ML estimates for possibly hypothetical materials:

ML-r²SCAN+rVV10 with HSE06 band edges run on Rb2Te3 [Pnma, orthorhombic], interstitial hydrogen, at the chemical potential limit most favorable to the defect (remark: further charges may be stable) finished: midgap formation energy = 1.46 eV
ML-DFT (r2SCAN) run on Y4RhBi [I41/acd, tetragonal] finished: formation energy = -0.70 eV/atom
ML-DFT (r2SCAN) run on MnIr2 (110) [Immm, orthorhombic] finished: adsorption energy E_ads of O at the r2SCAN level = -0.01 eV
ML-DFT (r2SCAN) run on LaCu2Ge2 [I4/mmm, tetragonal], neutral germanium-site vacancy, under germanium-rich conditions finished: formation enthalpy = 2.19 eV
an ML model of the study of adsorption in HSE06 (starting from r²SCAN+rVV10's structures) run on Li2YON (11-20) [P3m1, trigonal] finished: E_ads of CO (HSE06) = -1.35 eV
ML-DFT (r2SCAN) run on ScPt on a c-BN(110) substrate finished: specific interface energy γ_i = 2.72 J m⁻²
ML-r²SCAN+rVV10 run on amorphous As10Ge7Te83 (remark: a learned potential made the glass) finished: mass density ρ_m = 5.56 g/cm3
ML-r²SCAN+rVV10 with HSE06 band edges run on zinc orthostannate (001) [spinel (100)]/magnesium selenide (100) heterojunction finished: valence band lineup (film measured from the substrate) = -1.94 eV